Machine-learning estimates, not calculations

ML-r2SCAN+rVV10 gives the Ni$_{2}$In$_{3}$(01$\bar{1}$1)/ZrNi$_{3}$(0001) interface a work of separation of 2.82 J/m2.

ML-r2SCAN+rVV10 predicts that the VN(100)/Zr$_{3}$AlN(021) interface has a work of separation of 3.58 J/m2.

ML-r2SCAN+rVV10 gives the CoAl(110)/TbNiSb(110) interface (remark: this method failed a lab check: work of separation) a work of separation of 2.51 J/m2.

ML-r2SCAN+rVV10 predicts that the TiSe$_{2}$(0001)/RbLaSe$_{2}$(11$\bar{2}$0) interface (remark: this method failed a lab check: work of separation) has a work of separation of 0.43 J/m2.

ML-r2SCAN+rVV10 gives the Er(10$\bar{1}$1)/MgO$_{2}$H$_{2}$(0001) interface (remark: this method failed a lab check: work of separation) a work of separation of 0.83 J/m2.

ML-r2SCAN+rVV10 gives the PtSb(10$\bar{1}$0)/AlP(100) interface (remark: this method failed a lab check: work of separation) a work of separation of 1.53 J/m2.

ML-r2SCAN+rVV10 gives the interface between Au(001) and Re-terminated ReB$_{2}$(0001) (remark: this method has passed no lab check, and failed one on pairs that react) a work of separation of 3.59 J/m2.

ML-r2SCAN+rVV10 predicts that the Cr$_{3}$C$_{2}$(001)/PtSn(10$\bar{1}$0) interface has a work of separation of 2.62 J/m2.